Rough figures, taken from calculations and perturbed at random

compound; system; theory; result
monoclinic ZrO2; germanium-lanthanum pair (Ge_Zr–La_Zr); approximate HSE06 hybrid DFT; E_b (neutral pair from neutral constituents, positive = bound) 0.63 eV
2H-MoS2; tungsten-vacancy pair (W_Mo–V_Mo); approximate HSE06 hybrid DFT; E_b ((W_Mo–V_Mo)^{-1} from W_Mo^{0} + V_Mo^{-1}, positive = bound) -0.34 eV